Estimates, from a fitted model

# ML-estimated work function [eV]; ML-estimated Debye temperature [K]; ML-estimated volume per atom [Å³/atom]; ML-estimated formation enthalpy per atom [eV/atom]
CrI 4.47, 151, 27.7, -0.38
TiAl4 4.40, 558, 16.19, -0.31
O0.2K0.8 (space group Im-3m) 2.29, 141, 49.0, -0.69
Dy2Pb2Se2S3 4.49, 205, 26.0, -1.46
Gd2AsBr3 4.22, 182, 30.3, -1.95
ZnCuS3 5.55, 317, 17.94, -0.48
Be0.9Al0.1 4.71, 1119, 8.95, -0.05
La0.52Sr0.48B6 2.63, 844, 10.08, -0.47
ZnBi2Se4 5.20, 176, 27.1, -0.45
Fe2.6885N0.1415O4 5.19, 561, 10.22, -1.66
Ho2H2C 3.07, 378, 13.62, -0.68
EuBi4Te2S10 5.00, 179, 25.9, -0.51
Fe0.48C0.52 4.68, 644, 8.37, 0.10
SrTa6 2.82, 211, 20.4, 0.10
Te2As2S 5.09, 206, 26.1, -0.10
NaBi0.64Sb0.36Te2 4.78, 169, 31.9, -0.51
KFeAu3C6N6 4.96, 184, 18.61, 0.23
Ba0.96Sr0.04Te 3.66, 171, 41.9, -2.01
Cr0.79Re0.21O2 5.46, 616, 9.95, -2.11
TlHo0.27Sb0.73Se2 4.81, 170, 28.3, -0.60
GeH6CI3N 4.76, 156, 19.19, -0.28
NiO2 7.60, 472, 9.76, -0.77
C10POF4 5.43, 250, 13.03, -0.49
BaCu3Ti4O12 5.13, 552, 10.62, -2.61
Eu2.69Sr0.31Mn2O7 4.20, 429, 12.01, -2.91
Cd0.8Mn0.2Bi2Te4 4.92, 154, 32.3, -0.27
elemental fluorine 6.54, 157, 15.15, -0.22
BaLi3Cd3Ni2P5 3.74, 304, 18.50, -0.62
Ca0.05Ar0.95 4.18, 109, 36.7, -1.05
BaP6 4.04, 250, 23.8, -0.48
MnAsS3 5.37, 251, 21.2, -0.53
cubic Cd6K (space group Pm-3m, no. 221) 3.58, 191, 25.1, -0.10